1. Ag2Ga2SSe3 [C2], Ga on Ag's site: ML-r2SCAN+rVV10 with HSE06 band edges (remark: further charges may be stable) (0/+1) defect level above the top of the valence band 1.2 eV
2. BaCO3 [Pmmn], interstitial H: ML-r2SCAN with HSE06 band edges (remark: further charges may be stable) (0/+1) defect level above the top of the valence band 3.5 eV
3. Rb2Ce5Y5Se8S8 [C2/m], F on Se's site: ML-DD-RSH-CAM (remark: further charges may be stable) (0/+1) defect level above the top of the valence band 2.7 eV
4. CeS$_{2}$ [Fd$\bar{3}$m, #227], F-on-S substitution: ML-DD-RSH-CAM (remark: further charges may be stable) (0/+1) defect level above the top of the valence band 1.2 eV
5. Ba6NiZr(BO3)6 [R-3], N on O's site: ML-r2SCAN with HSE06 band edges (remark: further charges may be stable) (0/+1) defect level above the top of the valence band 0.7 eV
6. In$_{7}$GaAs$_{8}$ [F$\bar{4}$3m, #216], In monovacancy: ML-HSE06 (remark: further charges may be stable) (0/+1) defect level above the top of the valence band 0.4 eV
7. wurtzite-derived Zn$_{3}$MoN$_{4}$, interstitial N: ML-HSE06 (remark: further charges may be stable) (0/+1) defect level above the top of the valence band 1.5 eV
8. TiTcFeSb [F-43m], Sb vacancy: ML-DD-RSH-CAM (remark: further charges may be stable) (0/+1) defect level above the top of the valence band 0.3 eV
9. Ba$_{7}$Nb$_{14}$GeO$_{44}$ [Imma, #74], Nb monovacancy: ML-r2SCAN with HSE06 band edges (remark: further charges may be stable) (0/+1) defect level above the top of the valence band 0.9 eV
10. BaBiAlSe$_{4}$ [P2$_{1}$/m, #11], interstitial Bi: ML-HSE06 (remark: further charges may be stable) (0/+1) defect level above the top of the valence band 1.7 eV
11. LiTlCd$_{2}$Se$_{4}$ [I$\bar{4}$2m, #121], Si-on-Tl substitution: ML-HSE06 (remark: further charges may be stable) (0/+1) defect level above the top of the valence band 1.5 eV
12. Sr$_{2}$Mg$_{3}$Zn$_{4}$Mo$_{2}$N$_{10}$ [P1, #1], Sb-on-Mo substitution: ML-DD-RSH-CAM (remark: further charges may be stable) (0/+1) defect level above the top of the valence band 0.9 eV